Approximate values from a learned model for real and hypothetical materials (not simulated directly)

Calculations on BeCd4Hg3TeS7 (P21) with ML-r2SCAN+rVV10 and r2SCAN yield a highest electromechanical coupling constant K² (thickness mode) of 1.46 %.

Calculations on NiSb2O6 (Pmn2_1) with ML-r2SCAN yield a highest electromechanical coupling constant K² (thickness mode) of 0.05 %.

Calculations on MgHg4Se5 (I-4) with ML-r2SCAN+rVV10 and r2SCAN yield a highest electromechanical coupling constant K² (thickness mode) of 1.01 %.

With ML-r2SCAN+rVV10 and r2SCAN, we obtain for NaInI4 (P2_12_12_1) a highest electromechanical coupling constant K² (thickness mode) of 0.25 %.

Calculations on ZnInCoTe3Se (P1) with ML-r2SCAN+rVV10 and r2SCAN yield a highest electromechanical coupling constant K² (thickness mode) of 0.73 %.

With ML-r2SCAN, we obtain for ZnAlAsO (P6_3mc) a highest electromechanical coupling constant K² (thickness mode) of 2.09 %.

Calculations on Fr2Cs3AsPdS5 (P2_1) with ML-r2SCAN yield a highest electromechanical coupling constant K² (thickness mode) of 0.46 %.

Calculations on PbNiIO6 (P312) with ML-r2SCAN yield a highest electromechanical coupling constant K² (thickness mode) of 0.61 %.